Estimates, from a fitted model

Columns: ML-estimated Poisson's ratio; ML-estimated bulk modulus [GPa]
F2 (P6_3/mmc, No. 194): 0.27, 3.9
RhBr3: 0.27, 24
Ti5.068In0.179Ge2.5878O0.1652: 0.25, 130
Si0.75Ge0.25O2 (P3121): 0.15, 43
Co0.96Mn0.04O2H2 (P-3m1): 0.26, 53
CrNb0.92Zr0.08VN3: 0.25, 270
OBr (P2_1/c, No. 14): 0.28, 9
Mn2SiCl4: 0.28, 26